a-ZrScO<sub>x</sub>N<sub>y</sub> (Zr:Sc = 52:48, O:N = 50:50) | ML-r2SCAN with HSE06's shift (remark: a learned potential made the glass; this method failed a lab check) | estimated Tauc optical gap: 3.09 eV
a-Zn<sub>0.42</sub>Y<sub>0.4</sub>Nb<sub>0.18</sub>O<sub>1.47</sub> | ML-r2SCAN with HSE06's shift (remark: a learned potential made the glass; this method failed a lab check) | estimated Tauc optical gap: 4.27 eV
amorphous Ag61B16Y15Al8 oxynitride with 50% N | ML-r2SCAN with HSE06's shift (remark: a learned potential made the glass; this method failed a lab check) | estimated Tauc optical gap: 2.16 eV
a-Si<sub>0.84</sub>Sc<sub>0.16</sub>O<sub>1.92</sub> | ML-r2SCAN with HSE06's shift (remark: a learned potential made the glass; this method failed a lab check) | estimated Tauc optical gap: 6.40 eV
a-Si<sub>0.55</sub>Ta<sub>0.23</sub>Al<sub>0.22</sub>O<sub>2.005</sub> | ML-r2SCAN with HSE06's shift (remark: a learned potential made the glass; this method failed a lab check) | estimated Tauc optical gap: 5.18 eV
a-Hf<sub>0.78</sub>Ge<sub>0.15</sub>Zr<sub>0.07</sub>O<sub>2</sub> | ML-r2SCAN with HSE06's shift (remark: a learned potential made the glass; this method failed a lab check) | estimated Tauc optical gap: 5.32 eV
a-Al<sub>0.35</sub>Y<sub>0.31</sub>Hf<sub>0.23</sub>Sc<sub>0.11</sub>O<sub>1.615</sub> | ML-r2SCAN with HSE06's shift (remark: a learned potential made the glass; this method failed a lab check) | estimated Tauc optical gap: 5.70 eV
a-Sc<sub>0.37</sub>La<sub>0.23</sub>Ti<sub>0.22</sub>Ta<sub>0.18</sub>O<sub>1.79</sub> | ML-r2SCAN with HSE06's shift (remark: a learned potential made the glass; this method failed a lab check) | estimated Tauc optical gap: 4.56 eV